Values estimated by a neural network.

compound; space group; case; method; remark; result
rhombohedral Ti2HgSrO6; R-3; oxygen-site vacancy (V_O), in the growth regime where the defect forms most readily; ML-r2SCAN with HSE06 band edges; further charges may be stable; formation energy with Fermi level in mid gap 1.8 eV
Mg2OSe; I-42d; Se vacancy, in the growth that favours it most; ML-r2SCAN+rVV10 with HSE06 band edges; further charges may be stable; formation energy with Fermi level in mid gap 0.8 eV
rhombohedral Sn2SrNa2Te4; R-3m; interstitial hydrogen (H_i); an ML model of the study of a defect (r2SCAN, against HSE06's band edges); further charges may be stable; defect's formation energy in mid-gap, under the growth that favours it 1.7 eV
monoclinic La2ScAs3; Cc; magnesium incorporated on the scandium sublattice (Mg_Sc), in the growth regime where the defect forms most readily; ML-r2SCAN+rVV10 with HSE06 band edges; further charges may be stable; formation energy with Fermi level in mid gap 0.4 eV
trigonal SnCu2BaS4; P3121; indium incorporated on the tin sublattice (In_Sn), in the growth regime where the defect forms most readily; ML-r2SCAN with HSE06 band edges; further charges may be stable; formation energy with Fermi level in mid gap 0.2 eV
Ag2SnTeS2; No. 44; Sm substitutional on Ag, in the growth limit that most favours this defect; ML-r2SCAN+rVV10 with HSE06 band edges; further charges may be stable; formation energy with Fermi level in mid gap 1.8 eV
TbErAg2Se4; Cmm2; F on Se's site, in the growth that favours it most; ML-r2SCAN with HSE06 band edges; further charges may be stable; formation energy with Fermi level in mid gap 1.9 eV
Ag2CuCrO4; P1; La on Cu's site, in the growth that favours it most; ML-r2SCAN with HSE06 band edges; further charges may be stable; formation energy with Fermi level in mid gap 2.7 eV
MgZn4Te4Se; Imm2; Se vacancy, in the growth that favours it most; ML-r2SCAN+rVV10 with HSE06 band edges; further charges may be stable; formation energy with Fermi level in mid gap 2.0 eV
tetragonal DyCsS4; P4/nbm; chlorine incorporated on the sulfur sublattice (Cl_S), in the growth regime where the defect forms most readily; ML-r2SCAN+rVV10 with HSE06 band edges; further charges may be stable; formation energy with Fermi level in mid gap 1.6 eV
tetragonal Nd4Si2O7Se3; I41/amd; magnesium incorporated on the neodymium sublattice (Mg_Nd), in the growth regime where the defect forms most readily; ML-r2SCAN with HSE06 band edges; further charges may be stable; formation energy with Fermi level in mid gap 0.6 eV
rhombohedral InAsTe3; R3m; lithium incorporated on the indium sublattice (Li_In), in the growth regime where the defect forms most readily; ML-r2SCAN+rVV10 with HSE06 band edges; further charges may be stable; formation energy with Fermi level in mid gap 0.3 eV
monoclinic PdSiS3; C2/m; palladium-site vacancy (V_Pd), in the growth regime where the defect forms most readily; ML-r2SCAN+rVV10 with HSE06 band edges; further charges may be stable; formation energy with Fermi level in mid gap 1.9 eV
hexagonal GaTe; P63/mmc; interstitial phosphorus (P_i); an ML model of the study of a defect (r2SCAN+rVV10, against HSE06's band edges); further charges may be stable; defect's formation energy in mid-gap, under the growth that favours it 2.0 eV
monoclinic Ga3O4; P21/c; silicon incorporated on the gallium sublattice (Si_Ga); an ML model of the study of a defect (r2SCAN+rVV10, against HSE06's band edges); further charges may be stable; defect's formation energy in mid-gap, under the growth that favours it 0.1 eV
cubic Rh2HgSe4; Fd-3m; lanthanum incorporated on the mercury sublattice (La_Hg), in the growth regime where the defect forms most readily; ML-r2SCAN with HSE06 band edges; further charges may be stable; formation energy with Fermi level in mid gap 1.8 eV